Surrogate-model predictions

| Crystal | Case | Functional | Complex binding energy (Se_O²⁺ + Zn_In⁺ -> (Se_O-Zn_In)³⁺, positive = bound) [eV] |
|---|---|---|---|
| cubic In₂O₃ | Se_O-Zn_In | ML-hybrid DFT (HSE06) | 2.95 |